## CuInS2 in I-42d, Ca on Cu's site
ML-DFT-HSE06 results
remark: further charges may be stable
ε(+/0) − E$_{v}$: 1.17 eV

## Ga$_{3}$Sr$_{3}$AsSi$_{2}$O$_{14}$ in P321, As monovacancy (V$_{\mathrm{As}}$)
ML-r2SCAN with HSE06 band edges results
remark: further charges may be stable
ε(+/0) − E$_{v}$: 1.62 eV

## CoPTe in P2$_{1}$3, P self-interstitial (P$_{\mathrm{i}}$)
ML-r2SCAN+rVV10 with HSE06 band edges results
remark: further charges may be stable
ε(+/0) − E$_{v}$: 0.71 eV

## Ba2MgGe2O7 in P-421m, As on Ge's site
ML-DFT-HSE06 results
remark: further charges may be stable
ε(+/0) − E$_{v}$: 3.76 eV

## ordered Mg$_{0.5}$Zn$_{0.5}$O in Pmc2$_{1}$, Ga atom occupying a Zn lattice site (Ga$_{\mathrm{Zn}}$)
ML-DFT-HSE06 results
remark: further charges may be stable
ε(+/0) − E$_{v}$: 3.83 eV

## Sr$_{7}$ZrB$_{6}$O$_{18}$ in R$\bar{3}$, Dy atom occupying a Sr lattice site (Dy$_{\mathrm{Sr}}$)
ML-DFT-HSE06 results
remark: further charges may be stable; 4f levels left out
ε(+/0) − E$_{v}$: 4.76 eV

## Hf$_{2}$ScLi$_{7}$N$_{6}$ in P$\bar{3}$1m, Sc-on-N antisite defect (Sc$_{\mathrm{N}}$)
ML-DFT-HSE06 results
remark: further charges may be stable
ε(+/0) − E$_{v}$: 2.10 eV

## indium titanate in Pnma, Ir atom occupying a Ti lattice site (Ir$_{\mathrm{Ti}}$)
ML-r2SCAN with HSE06 band edges results
remark: further charges may be stable
ε(+/0) − E$_{v}$: 2.39 eV

## ZnBi$_{2}$O$_{4}$ in P4$_{2}$/mbc, O monovacancy (V$_{\mathrm{O}}$)
ML-DFT-HSE06 results
remark: further charges may be stable
ε(+/0) − E$_{v}$: 2.32 eV

## Sn$_{2}$NaKO$_{3}$ in P2$_{1}$3, Na-on-K antisite defect (Na$_{\mathrm{K}}$)
ML-r2SCAN with HSE06 band edges results
remark: further charges may be stable
ε(+/0) − E$_{v}$: 0.01 eV

## half-Heusler yttrium platinum antimonide, Te atom occupying a Sb lattice site (Te$_{\mathrm{Sb}}$)
ML-DFT-HSE06 results
remark: further charges may be stable
ε(+/0) − E$_{v}$: 0.76 eV

## SnMgAg$_{2}$Te$_{3}$S in Cm, Fe atom occupying a Mg lattice site (Fe$_{\mathrm{Mg}}$)
ML-DFT-HSE06 results
remark: further charges may be stable
ε(+/0) − E$_{v}$: 0.01 eV

## strontium molybdate in P2$_{1}$/c, interstitial H atom (H$_{\mathrm{i}}$)
ML-r2SCAN with HSE06 band edges results
remark: further charges may be stable
ε(+/0) − E$_{v}$: 4.28 eV

## yttrium sulfide fluoride in P4/nmm, Br atom occupying a S lattice site (Br$_{\mathrm{S}}$)
ML-r2SCAN with HSE06 band edges results
remark: further charges may be stable
ε(+/0) − E$_{v}$: 2.24 eV

## Cd4TeSe3 in P-43m, Pb on Se's site
ML-DFT-HSE06 results
remark: further charges may be stable
ε(+/0) − E$_{v}$: 0.85 eV

## ZnCaSrP$_{2}$ in Cmc2$_{1}$, Nd atom occupying a Zn lattice site (Nd$_{\mathrm{Zn}}$)
ML-r2SCAN with HSE06 band edges results
remark: further charges may be stable; 4f levels left out
ε(+/0) − E$_{v}$: 1.03 eV

## GeAsSe in C2/m, I atom occupying a Se lattice site (I$_{\mathrm{Se}}$)
ML-r2SCAN+rVV10 with HSE06 band edges results
remark: further charges may be stable
ε(+/0) − E$_{v}$: 0.74 eV

## MgY$_{2}$Se$_{4}$ in Fd$\bar{3}$m, Fe atom occupying a Mg lattice site (Fe$_{\mathrm{Mg}}$)
ML-r2SCAN+rVV10 with HSE06 band edges results
remark: further charges may be stable
ε(+/0) − E$_{v}$: 0.75 eV

## SnCaF$_{6}$ in Fm$\bar{3}$m, F self-interstitial (F$_{\mathrm{i}}$)
ML-r2SCAN with HSE06 band edges results
remark: further charges may be stable
ε(+/0) − E$_{v}$: 0.92 eV

## monoclinic lithium nitridoborate, Y atom occupying a Li lattice site (Y$_{\mathrm{Li}}$)
ML-r2SCAN with HSE06 band edges results
remark: further charges may be stable
ε(+/0) − E$_{v}$: 3.48 eV

## ScGa7P8 in Cm, Ga on P's site
ML-DD-RSH-CAM results
remark: further charges may be stable
ε(+/0) − E$_{v}$: 0.64 eV

## PtOF$_{2}$ in Pca2$_{1}$, C atom occupying an O lattice site (C$_{\mathrm{O}}$)
ML-DD-RSH-CAM results
remark: further charges may be stable
ε(+/0) − E$_{v}$: 1.07 eV

## barium tungstate-II, C atom occupying an O lattice site (C$_{\mathrm{O}}$)
ML-r2SCAN with HSE06 band edges results
remark: further charges may be stable
ε(+/0) − E$_{v}$: 3.17 eV

## barium borate in Pbcn, Ba self-interstitial (Ba$_{\mathrm{i}}$)
ML-DFT-HSE06 results
remark: further charges may be stable
ε(+/0) − E$_{v}$: 5.39 eV